Estimates for ideal, clean interfaces

At the estimated r2SCAN+rVV10 level, TaN (10-10) [P-62m] with an orthorhombic SrSn (001) overlayer shows an ideal work of separation (W_sep) of 2.42 J/m^2.

At the estimated r2SCAN+rVV10 level, tetragonal SnF₄ (001) with a monoclinic TiO (20-1) overlayer (remark: this method failed a lab check: work of separation) shows an ideal work of separation (W_sep) of 1.78 J/m^2.

According to estimated r2SCAN+rVV10, P-6m2 MoC(10-11) on Pbcn MgNb2O6(100) (remark: this method failed a lab check: work of separation) has an ideal work of separation (W_sep) of 1.47 J/m^2.

According to estimated r2SCAN+rVV10, I-42d ZnSnP2(100) on P-3m1 MgBe2N2(10-11) has an ideal work of separation (W_sep) of 0.44 J/m^2.

At the estimated r2SCAN+rVV10 level, hexagonal YCu₅ (10-10) with a 1T-PtTe₂ (0001) overlayer shows an ideal work of separation (W_sep) of 1.7 J/m^2.

According to estimated r2SCAN+rVV10, hexagonal TiB₂ (10-11) with a hexagonal PdTe (10-11) overlayer has an ideal work of separation (W_sep) of 2.14 J/m^2.

At the estimated r2SCAN+rVV10 level, trigonal CaMg₂N₂ (0001) with a trigonal Ti₃O (0001) overlayer (remark: this method failed a lab check: work of separation) shows an ideal work of separation (W_sep) of 1.78 J/m^2.

According to estimated r2SCAN+rVV10, R3m CsGeI3(11-20) on P4/nmm PrOCl(001) has an ideal work of separation (W_sep) of 0.19 J/m^2.